# Neural-network predictions for materials that may not exist (not first-principles results)

Calculations on Ta<sub>56</sub>H<sub>35</sub>N<sub>9</sub> glass (ρ = 2.341 g/cm³) with ML-r2SCAN+rVV10 (remark: a learned potential made the glass) yield a ΔE<sub>form</sub> of -0.15 eV per atom. With ML-r2SCAN meta-GGA, we obtain for non-crystalline Fe<sub>42</sub>Cu<sub>17</sub>Nb<sub>34</sub>Co<sub>7</sub> (remark: a learned potential made the glass) a ΔE<sub>form</sub> of 0.17 eV per atom. With ML-r2SCAN+rVV10, we obtain for 39.3La<sub>2</sub>O<sub>3</sub>–57.1HfO<sub>2</sub>–3.6Al<sub>2</sub>O<sub>3</sub> glass (mol%) (remark: a learned potential made the glass) a ΔE<sub>form</sub> of -3.73 eV per atom. With ML-r2SCAN+rVV10, we obtain for Si<sub>0.54</sub>B<sub>0.24</sub>Al<sub>0.22</sub>O<sub>0.76</sub>N<sub>0.674</sub> glass (remark: a learned potential made the glass) a ΔE<sub>form</sub> of -1.96 eV per atom.